Estimated by a model fitted to DFT

ML-predicted r2SCAN+rVV10 gives a film of Ni3P(100) on Nd(0001) an ideal work of separation (W_sep) of 3.3 J/m^2. ML-predicted r2SCAN+rVV10 gives a film of Ni(111) on MoB(001) an ideal work of separation (W_sep) of 5.57 J/m^2. ML-predicted r2SCAN+rVV10 gives a film of NaInS2(10-14) on BeS(100) an ideal work of separation (W_sep) of 0.7 J/m^2. ML-predicted r2SCAN+rVV10 predicts that a film of VTc(100) on PbTe(110) (remark: this method failed a lab check: work of separation) has an ideal work of separation (W_sep) of 2.22 J/m^2. ML-predicted r2SCAN+rVV10 gives a film of Rh2P(111) on cubic ZnS(111)A (remark: this method failed a lab check: work of separation) an ideal work of separation (W_sep) of 1.46 J/m^2. ML-predicted r2SCAN+rVV10 predicts that a film of Hf3Ge2(100) on HfO2(001) [Pbca] (remark: this method failed a lab check: work of separation) has an ideal work of separation (W_sep) of 2.44 J/m^2. ML-predicted r2SCAN+rVV10 predicts that a film of SrSb2O6(10-12) on CaWO4(001) has an ideal work of separation (W_sep) of 1 J/m^2. ML-predicted r2SCAN+rVV10 predicts that a film of β-MoTe2(001) on SrSn(111) has an ideal work of separation (W_sep) of 0.73 J/m^2.